Crystal	Symmetry	Functional	ħω_p [eV]
La6Zn5Rh	Cmmm	ML-DFT (r2SCAN)	3.26
CaPN2	R-3m	ML-DFT (r2SCAN)	3.40